Surrogate-model predictions

[estimated r2SCAN+rVV10] cubic CdS (111)A with an InSe (0001) [P-6m2] overlayer: ideal work of separation (W_sep) = 0.34 J m-2
[estimated r2SCAN+rVV10] trigonal Tm2O2S (0001) with a cubic CaF2 (111) overlayer: ideal work of separation (W_sep) = 1.53 J m-2
[estimated r2SCAN+rVV10] Pm-3m FeRh(110) on Cmc21 Rb2Se3(110) (remark: this method failed a lab check: work of separation): ideal work of separation (W_sep) = 1.46 J m-2
[estimated r2SCAN+rVV10] Cmcm Y3Ge4(001) on R3c ZnSnO3(11-20) (remark: this method failed a lab check: work of separation): ideal work of separation (W_sep) = 2.24 J m-2
[estimated r2SCAN+rVV10] Os (0001)/HfO2 (−111) (baddeleyite structure) interface (remark: this method failed a lab check: a work of adhesion's change between two substrates): separation work = 1.51 J m-2
[estimated r2SCAN+rVV10] P63/mmc Ti3AlC2(0001) on Pna21 CdP2(100) (remark: this method failed a lab check: work of separation): ideal work of separation (W_sep) = 2.48 J m-2
[estimated r2SCAN+rVV10] cubic GaP (110) with a cubic TmMg (100) overlayer (remark: this method failed a lab check: work of separation): ideal work of separation (W_sep) = 2.57 J m-2
[estimated r2SCAN+rVV10] trigonal TiS2 (0001) with a cubic HfRu (111) overlayer (remark: this method failed a lab check: work of separation): ideal work of separation (W_sep) = 2.58 J m-2
[estimated r2SCAN+rVV10] Zr (0001)/HfO2 (210) (polar orthorhombic hafnia structure) interface (remark: this method failed a lab check: a work of adhesion's change between two substrates): separation work = 2.14 J m-2
[estimated r2SCAN+rVV10] cubic LuPd (110) with a cubic LaRu2 (111) overlayer: ideal work of separation (W_sep) = 2.5 J m-2
[estimated r2SCAN+rVV10] triclinic Te3SeO8 (001) with a tetragonal Nb3Si2 (100) overlayer (remark: this method failed a lab check: work of separation): ideal work of separation (W_sep) = 3.25 J m-2
[estimated r2SCAN+rVV10] CuAu (101)/Ta-terminated TaB2 (0001) (aluminium diboride type) interface (remark: this method has passed no lab check, and failed one on pairs that react): separation work = 3.99 J m-2
[estimated r2SCAN+rVV10] tetragonal CdSnP2 (110) with an orthorhombic SrSn (001) overlayer (remark: this method failed a lab check: work of separation): ideal work of separation (W_sep) = 1.02 J m-2
[estimated r2SCAN+rVV10] cubic NaCl (100) with a cubic ZnAl2O4 (100) overlayer: ideal work of separation (W_sep) = 0.81 J m-2
[estimated r2SCAN+rVV10] orthorhombic HfSi (001) with an orthorhombic IrSi (011) overlayer: ideal work of separation (W_sep) = 2.81 J m-2
[estimated r2SCAN+rVV10] Fm-3m Cu(100) on Cmcm ScGe2(021): ideal work of separation (W_sep) = 2.83 J m-2